Rough figures, taken from calculations and perturbed at random

| Formula | Symmetry | System | Functional | Remark | Result |
|---|---|---|---|---|---|
| silicon | - | one Pt atom in place of a host Si atom and a single As atom replacing Si side by side | approximate HSE06 | - | binding energy in the neutral charge state 1.08 eV |
| SiC | - | He_i in charge state 0, 3C | approximate r2SCAN | - | migration enthalpy (in all three dimensions) 1.63 eV |
| theta-Al2O3 | - | Si on Al's site next to a vacancy of Al | approximate HSE06 | the host may rearrange around Si_Al–v_Al(+1); the host may rearrange around Si_Al–v_Al(0) | ε(+1/0) above the valence band maximum 0.66 eV |
| InGaZnO4 | P2/m | complex of W in place of one In atom and an extra, interstitial H atom, an ordered alloy | approximate HSE06 | W_In–H_i(+4) may not be converged | +4/+3 thermodynamic level below the CBM 1.69 eV |
| monoclinic HfO2 | - | W substituting for Hf with the Y-on-Hf substitution as its nearest neighbour | approximate HSE06 | - | binding energy of the neutral pair 3.52 eV |
| Hf0.5Zr0.5O2 in hafnia's polar orthorhombic form, with Hf and Zr in alternate (001) planes | - | V_O defect immediately neighbouring a vacancy left by a missing O atom | approximate HSE06 | - | complex binding energy, v_O(+1) + v_O(+1) → v_O–v_O(+2) 0.15 eV |
| SnO2 | P42/mnm | W hopping via vacancies, rutile, on Sn's site, paired with a vacancy of Sn, charge -2 | approximate HSE06 | - | migration barrier (along [0 0 1]) 4.25 eV |
| wurtzite ZnO | - | Fe on interstitial sites with charge +3, unpaired electrons: 5 | approximate HSE06 | In r2SCAN a form with the displaced host atom further from the guest, or the host further rearranged, lies up to 0.3 eV below the lowest compact form | diffusion barrier (within the (0 0 1) plane) 1.32 eV |